Near room temperature, the ML-estimated band gap of CdZn4Se4O (Imm2) is 2.5 eV. Near room temperature, the ML-estimated Debye temperature Θ_D of YPdSn is 175 kelvin. Near room temperature, the ML-estimated formation enthalpy of HgAg2 is -0.13 eV per atom. Near room temperature, the ML-estimated indentation hardness of Ge0.5As0.5Os is 8.9 GPa. Near room temperature, the ML-estimated band gap of Cs10Zn4Ge4S17 is 3.6 eV. Near room temperature, the ML-estimated formation enthalpy of Bi5W2O12 is -1.78 eV per atom. Near room temperature, the ML-estimated formation enthalpy of Nb3.5Si0.5 is -0.26 eV per atom. Near room temperature, the ML-estimated Debye temperature Θ_D of Bi1.8As0.2Rh3.5S2 is 194 kelvin.